ML-HSE06 + SOC gives the junction between AlAs and InP, (001) orientation, at the in-plane lattice constant of GaAs an estimated energy gap of AlAs of 1.97 eV.